La5In3 (Cmmm) by ML-r2SCAN -> ε_2^inter(1 eV) 41.0
monoclinic Nd3GdZn8Sb4Se24 (P21/c, monoclinic) by ML-r²SCAN+U -> inverse volume compressibility 43 GPa
monoclinic Sr2CuZnFe2F14 (C2/c, monoclinic) by ML-r²SCAN+U -> average elastic wave velocity v_m 2.87 km s⁻¹
monoclinic La3Hf7Ru4 (C2/m, monoclinic) by ML-r2SCAN -> maximum plasma frequency 2.62 eV
Li3TiO4 (P63/m) by ML-r²SCAN+U -> predicted derivative of the band gap with respect to ln V 0.16 eV
CoAu2Y2 (P4/nmm) by ML-r2SCAN -> absorption cross section per unit volume of a small sphere in water from 700 to 1350 nm 5.78 μm²/μm³
TaNb3Cu10O20 (P-1) by ML-r²SCAN+U -> E(lowest non-FM order) − E(FM) -18 meV per magnetic atom
HoNiGe2 (Cmcm) by ML-r2SCAN -> bulk resistivity × electron mean free path 15.0 ×10⁻¹⁶ Ω m²
La2Co10Sn3Ru5 (R-3m) by ML-r2SCAN -> minimum reflectance of the dip 53.6 %
monoclinic Rb2BaSrCl6 (P21/c, monoclinic), O_{Cl} defect by ML-r²SCAN+rVV10 with HSE06 band edges (remark: further charges may be stable) -> (0/-1) acceptor level below the conduction band 3.71 eV
monoclinic LaGeF7 (P21/c, monoclinic) by ML-r²SCAN and HSE06 -> birefringence magnitude 0.013
monoclinic Sr2AcAl2Sb3O8 (P21, monoclinic) by ML-r²SCAN shifted to the HSE06 gap -> predicted absorption edge offset above E_g 0.441 eV